# Values estimated by a neural network

| compound | space group | method | result |
|---|---|---|---|
| K2BaTiSe5(001) | Pnma | ML-r²SCAN+rVV10 | E_vac − E_VBM 4.1 eV |
| vacancy-ordered double perovskite Rb2PdI6(100) | - | ML-r2SCAN | E_surf 0.1 J/m^2 |
| Ca4Mg3Ni2S9 | P1 | ML-r2SCAN | valence-band hole effective mass 3 m_e |
| Sr3Al2As4 | C2/m | ML-HSE06 | predicted band gap Eg 0.8 eV |